Surrogate-model predictions

ML-estimated r2SCAN+rVV10 gives rhombohedral LaSb5O12(10-14) deposited on cubic Rb2SnCl6(110) a work of separation (WoS) of 0.4 J m⁻². ML-estimated r2SCAN+rVV10 gives Fm-3m Pt(110) on P212121 ZnO2H2(001) (remark: this method failed a lab check: work of separation) a work of separation (WoS) of 1.3 J m⁻².